Estimates for ideal, clean interfaces

formula  theory  remark  work of separation [J m⁻²]
tellurium dioxide (101) grown on CuBS2 (103)  ML-r²SCAN+rVV10  -  0.56
film of lead (111) on V-terminated vanadium diboride (0001)  ML-r²SCAN+rVV10  this method has passed no lab check, and failed one on pairs that react  2.81
F-43m AlAs(111)A on Cmcm AgCuS(001)  ML-r²SCAN+rVV10  -  2.07
YIr2 (100) grown on CaPtO3 (110)  ML-r²SCAN+rVV10  this method failed a lab check: work of separation  3.89
rhodium (100) grown on LaCuO3 (10-14)  ML-r²SCAN+rVV10  -  2.95
Im-3m Li(100) on Fd-3m MgAl2O4(100)  ML-r²SCAN+rVV10  this method failed a lab check: work of separation  1.94
sodium (100) grown on Ti6Ge5 (010)  ML-r²SCAN+rVV10  -  1.1
indium (110) grown on manganese dioxide (110)  ML-r²SCAN+rVV10  this method failed a lab check: work of separation  1.63
SrHg (100) grown on hexagonal silicon nitride (10-10)  ML-r²SCAN+rVV10  this method failed a lab check: work of separation  2.54
dititanium oxide (0001) grown on V3Ge (100)  ML-r²SCAN+rVV10  -  4.39
Co2FeSi (111) grown on β-W (110)  ML-r²SCAN+rVV10  -  5.81
R-3m La2GeI2(0001) on R-3c Ga2O3(10-11)  ML-r²SCAN+rVV10  -  0.33
Pm-3m TbMg(110) on Fm-3m MgS(100)  ML-r²SCAN+rVV10  this method failed a lab check: work of separation  0.93
titanium (0001) grown on tricalcium tungstate (10-1)  ML-r²SCAN+rVV10  this method failed a lab check: work of separation  3.06
P63/mmc Ru2B3(10-12) on P63/mmc RhTe(10-11)  ML-r²SCAN+rVV10  -  3.34
HoTl (111) grown on TaMoN (001)  ML-r²SCAN+rVV10  -  1.77